hexagonal intermetallic ErAl4Be (P-6m2), (11-21) surface plane | ML-r2SCAN meta-GGA | E_vac − EF 4.1 eV
tetragonal Hf2Sb2IrPd2 (P4/mcc), (0 0 1) surface plane | ML-r2SCAN meta-GGA | surface energy 0.6 J/m2
hexagonal Zn3Al3Mg3LiNa2S12 (P63mc), (10-10) surface plane | ML-r2SCAN meta-GGA | surface energy 0.6 J/m2
trigonal intermetallic Ti3Ni4Zn2 (P-3m1) | ML-r2SCAN meta-GGA | shear modulus 46 GPa
La–Nb–Hf–O glass (13.3 at.% La, 13.3 at.% Nb, 6.7 at.% Hf and 66.7 at.% O) | ML-r2SCAN meta-GGA (remark: a learned potential made the glass) | static relative permittivity εr 22
triclinic C3H10BaNO9P3 (P-1) | ML-r2SCAN meta-GGA | electron effective mass m* 0.8 m_e
trigonal Sr3P6O6N8 (P-3), antisite N on the O sublattice | ML-HSE06 hybrid DFT (remark: further charges may be stable) | (0/+) charge transition level above the VBM 0.3 eV
film of tetragonal InGaP2 (112) [zincblende (110)] on cubic ZrN (100) | ML-r²SCAN+rVV10 (remark: this method failed a lab check) | work of separation W_sep 1.3 J/m2